Rough figures, taken from calculations and perturbed at random.

For the C_O–N_O center in cubic In2O3 (remark: C_O–N_O(+5) may not be converged), we find the approximate DFT-HSE06 transition level above valence band (+5/+3) to be about 1.3 eV.
Method: approximate DFT-r2SCAN; property: partition energy (inside Ge less inside Si0.25Ge0.75); structure: Ga_Ge or Ga_Si at the Ge/Si0.25Ge0.75(001) heterointerface (1.59×10¹⁴ per cm²) (remark: the alloy is an ordered stand-in); value: -0.21 eV.
If approximate HSE06+SOC is used for Sb for Si in the film (site 22, with 7 Ti, 1 Ge and 1 Si as neighbours) at a contact of amorphous Ti0.50(Si,Ge)0.50 on Si0.5Ge0.5, wide sample 4, the resulting segregation energy from the bulk is -1.01 eV.
Turning to the C_O–Mg_Hf center in ordered Hf0.5Zr0.5O2 (Pc, an ordered alloy), the approximate DFT-r2SCAN lowest energy found relative to the nearest pair (charge -4, 4.48 Å apart) amounts to about -0.94 eV.
For the Si_Hf–Li_i center in monoclinic HfO2 (P21/c), the approximate DFT-HSE06 transition level above valence band (+1/-1) is 5.0 eV.
